Surrogate-model predictions for known or invented materials.

According to ML-DFT (r2SCAN), the amorphous HfO$_{2}$/GaSi$_{3}$ interface (remark: a learned potential made the glass; this method failed a lab check) has an effective work function of 3.69 eV. According to ML-DFT (r2SCAN), the amorphous ZrO$_{2}$/CuMg interface (remark: a learned potential made the glass; this method failed a lab check) has an effective work function of 3.56 eV.